Estimates from a network trained on simulations for possibly hypothetical materials:

triclinic Mg2V2O7(001)/cubic Ge(110), lattice match 2 | ML-r²SCAN+rVV10 with HSE06 band edges | valence band offset E_v(Mg2V2O7) − E_v(Ge) -3.9 eV
Y3LuO6 (R-3), interstitial O, in the growth that favours it most | ML-r²SCAN with HSE06 band edges (remark: further charges may be stable) | formation energy for E_F in the middle of the band gap 0.5 eV